Estimates, from a fitted model

Columns: ML-estimated highest optical mode frequency [cm⁻¹]; ML-estimated thermal conductivity λ [W/(m K)]; ML-estimated mean atomic volume [Å³]; ML-estimated ΔH_f [eV atom⁻¹]
Co0.2Cr1.8FeSe4 (cobalt chromium iron selenide): 290, 2.07, 18.73, -0.59
GeP6Zn7: 368, 3.44, 18.40, -0.34
Cd2P2H4O9: 2803, 2.03, 10.60, -1.80
orthorhombic AgAs3Si2 (Cmcm, no. 63): 441, 2.49, 21.6, -0.08
orthorhombic Ba3Br2Si (Fddd, no. 70): 209, 0.74, 39.1, -1.57
CaH2CBrO3: 3270, 1.73, 12.53, -1.71
K2PbCl6 (potassium lead chloride): 293, 0.80, 28.7, -1.51
CaF12P2: 927, 1.47, 13.98, -3.09
Sr6Lu2S10 (strontium lutetium sulfide): 345, 1.33, 24.9, -2.33
Cl2Na4O: 400, 2.23, 19.62, -1.82
Tl4PbS3 (thallium lead sulfide): 224, 0.59, 27.5, -0.38
As2Ni3S8: 456, 2.94, 18.95, -0.33
monoclinic Sr2Fe0.12Ni0.88TeO6 (C2/m, no. 12): 755, 2.92, 12.34, -2.27
BrLaO4: 774, 1.81, 15.50, -1.60
ZnCrO2 (zinc chromium oxide): 625, 6.0, 11.05, -1.91
O14SiSr3Te3: 933, 1.83, 14.11, -2.24
MnFeCoO4 (manganese iron cobalt oxide): 646, 5.3, 10.53, -1.73
GaNi2O6Sb: 729, 7.1, 10.30, -1.66
CaEu2NiO5 (calcium europium nickel oxide): 631, 4.42, 12.66, -2.90
Sn15Sb3O14: 554, 1.81, 20.3, -1.25
RbH5O3: 3728, 1.30, 10.28, -1.25
Ba2IKO6: 722, 1.42, 16.11, -2.06
Ti0.2Nb0.8N (titanium niobium nitride): 599, 41.1, 10.29, -1.33
SrCo2O4 (strontium cobalt oxide): 691, 5.1, 11.84, -1.88
Be2Ge5N8: 909, 26.1, 10.65, -0.51
Li2PtSi2 (lithium platinum silicide): 546, 23.8, 14.44, -0.58
Ge2MgN2: 667, 9.9, 13.93, -0.44
CsGdO8Se2: 937, 1.94, 17.01, -1.78
LiCa2YO4 (lithium calcium yttrium oxide): 564, 4.89, 13.33, -3.27
MnCu3Bi intermetallic: 215, 14.2, 15.91, 0.00
CeH12Ga3: 2251, 3.69, 13.04, -0.08
Hf0.85Zr0.15SiO4: 1025, 9.8, 10.85, -3.55